Surrogate-model predictions

compound	theory	work of separation [J/m²]
film of orthorhombic Gd3GaO6(110) on trigonal CaCd2Sb2(10-11)	surrogate r2SCAN+rVV10	0.69